crystal	symmetry	theory	mh* [m_e]
Ca12Ti8O27	P-1	ML-r2SCAN+U	5